# Output of a DFT surrogate

Calculations on a lanthanum interstitial (La_i) in La2Te3 (Pna21, orthorhombic) with ML-r2SCAN+rVV10 with HSE06 band edges (remark: further charges may be stable) yield a transition level above valence band (0/-1) of 1.24 eV.
Calculations on the Ga0.1875In0.8125As–In0.75Al0.25As0.125P0.875 heterointerface on a (001) InP substrate with ML-HSE06+SOC (remark: this method failed a lab check) yield a hole barrier from the first layer into the second of 0.53 eV.
Calculations on TaO2Br (Cmcm, orthorhombic) with ML-r2SCAN+rVV10 yield a hole mass of 1.37 m_e.
Calculations on Zr6V3Zn10Ga2Rh12 (Cmmm, orthorhombic) with ML-DFT-r2SCAN yield a formation energy of -0.63 eV/atom.